Surrogate-model predictions for known or invented materials:

Q: What does ML-HSE06 with spin–orbit coupling give for the junction between CdTe and Cd0.375Mg0.625Te on ZnTe(001) (remark: this method failed a lab check)?
A: The band offset VBM(CdTe) − VBM(Cd0.375Mg0.625Te) is 0.46 eV.

Task: estimate the ML-HSE06 result for K3Sr2Br2Cl5 (P2_1).
Answer: estimated energy gap 6.14 eV

Task: estimate the ML-r²SCAN result for Fe2InRhO6 (P21/c).
Answer: CBM effective mass 6.2 m_0

Q: What does ML-r2SCAN with HSE06 band edges give for GaN(000-1) covered by WNi4 (remark: this method failed a lab check)?
A: The Schottky barrier Φn is 1.30 eV.

Q: What does ML-r2SCAN+U give for InSeO4·H2O (C2/c) (for T = 300 K)?
A: The lattice thermal conductivity without isotope scattering is 2.23 W/(m·K).

Q: What does ML-r2SCAN+rVV10 give for a (1 0 1) slab of Rb2PdH4 (P4_2/mnm) (from the bulk band edges)?
A: The ionization potential (IP) is 4.44 eV.

Q: What does ML-r²SCAN give for Cs2Mg3PuO6 (P4/n)?
A: The CBM effective mass is 21.6 m_0.

Task: estimate the ML-r2SCAN+rVV10 result for 47.1B2O3–32.4HfO2–20.6GeO2 glass (mol%) (remark: a learned potential made the glass).
Answer: Young's modulus 55 GPa

Task: estimate the ML-r2SCAN+rVV10 result for Pt(001) on Mo-terminated SrMoO3(001) (cubic perovskite type) (remark: this method failed a lab check).
Answer: work of separation (WoS) 2.65 J m⁻²

Task: estimate the ML-r2SCAN+rVV10 result for RbCaF3(100) (Pm-3m) on top of Sn(110) (I4_1/amd) (remark: this method failed a lab check).
Answer: work of interfacial separation 0.35 J m⁻²

Task: estimate the ML-r²SCAN result for a (1 -2 0) slab of ZnGa2Se3S (P1).
Answer: CO adsorption energy (r2SCAN) -0.50 eV

Task: estimate the ML-r²SCAN result for Ba3RhAu (P2_1/m).
Answer: estimated energy gap 0.00 eV

Q: What does ML-r2SCAN+rVV10 give for CuAu(101) on V-ended V3Si(001) (A15 structure) (remark: this method failed a lab check)?
A: The work of separation (WoS) is 3.36 J m⁻².

Task: estimate the ML-r2SCAN with HSE06 band edges result for AlAs(110) covered by Pt3Pb (remark: this method failed a lab check).
Answer: Schottky barrier Φn 0.94 eV

Task: estimate the ML-r2SCAN+rVV10 result for Li4Tl2Ag3BP2Se6 (I-42m) (remark: without LO-TO splitting).
Answer: top zone-centre optical mode 679 cm⁻¹

Task: estimate the ML-r2SCAN+rVV10 result for BaMg5Sb4 (F222) (for T = 300 K).
Answer: lattice thermal conductivity without isotope scattering 1.14 W/(m·K)

Task: estimate the ML-r2SCANh result for CaTaSbO6 (P2_1).
Answer: high-frequency dielectric constant 3.74

Q: What does ML-r2SCAN+rVV10 give for amorphous Ta35Ba28La25Hf12 oxide (remark: a learned potential made the glass)?
A: The ΔE_form is -3.42 eV atom⁻¹.

Task: estimate the ML-r2SCAN+rVV10 with HSE06 band edges result for a BaS(100) (Fm-3m)/ZnS(110) (F-43m) junction.
Answer: band offset VBM(BaS) − VBM(ZnS) 0.15 eV

Q: What does ML-r²SCAN give for the Ge–Zn antisite pair in ZnGeO3 (zinc metagermanate) (R-3) (charge: 0)?
A: The site-exchange energy for two neighboring atoms is 1.57 eV.

Task: estimate the ML-r2SCAN+rVV10 result for Tl4V2S11 (P-1).
Answer: CBM effective mass 4.4 m_0

Task: estimate the ML-r²SCAN result for NaBa5GdMg5O12 (P2_1/m).
Answer: heat of formation -2.82 eV atom⁻¹

Q: What does ML-r²SCAN give for a (1 1 -1) slab of Lu16Pt7Ge8 (Pm)?
A: The surface energy per unit area is 1.31 J m⁻².

Q: What does ML-r2SCAN with HSE06 band edges give for a Co vacancy defect in Co2Ge3Se3 (R-3) (remark: further charges may be stable)?
A: The acceptor ionization energy (0/-1) is 0.25 eV.